However they are worded, all statements below give machine-learned estimates of the named method's results, not calculations or measurements. Some random noise has been added.

The predicted dopant segregation energy (best interface site relative to the semiconductor interior, negative if the interface is preferred) for C substituting for Si at the interface of Si(001) with an overlayer of amorphous B0.9Hf0.1O1.55 (remark: an idealized interface; a learned potential made the glass), using ML-predicted r2SCAN, is -1.3 eV.
Modelling interstitial Na at the interface of IrGa (relaxed from COD 1523837) on SiGe(110) (remark: an idealized interface) with ML-predicted r2SCAN, one finds that the dopant segregation energy (positive if the dopant prefers the semiconductor interior to every interface site) is about -1.5 eV.
If you need the best-site segregation energy (interface minus semiconductor interior) for La on Si(111) with interstitial Cr at the interface (remark: an idealized interface), ML-predicted r2SCAN gives -0.84 eV.
The predicted dopant segregation energy (positive if the dopant prefers the semiconductor interior to every interface site) for the GdSi/SiGe(110) interface with one Fe atom in an interstitial position (remark: an idealized interface), using ML-predicted r2SCAN, is -2.7 eV.
For a single Sb atom replacing Ge where VIr3 meets Ge(001) (remark: an idealized interface), we find the ML-predicted r2SCAN dopant segregation energy (best interface site relative to the semiconductor interior, negative if the interface is preferred) to be -1.0 eV.
In the case of Be on a host lattice site at the interface of Mo on Ge(001) (remark: an idealized interface), the dopant segregation energy (positive if the dopant prefers the semiconductor interior to every interface site) from ML-predicted r2SCAN is -1.0 eV.
Within the ML-predicted r2SCAN approximation, the segregation energy (minimum dopant energy over interface sites minus its energy within the semiconductor) for a single Se atom replacing Si at an interface site in the ZrGe2 (C49)/Si(001) stack (remark: an idealized interface) takes the value -2.1 eV.
For a single vanadium interstitial at the junction of amorphous Si0.9Ge0.1O2 and Si(001) (remark: an idealized interface; a learned potential made the glass), the segregation energy (final minus initial energy as the dopant leaves the semiconductor interior for the best interface site) expected from ML-predicted r2SCAN is about -0.2 eV.
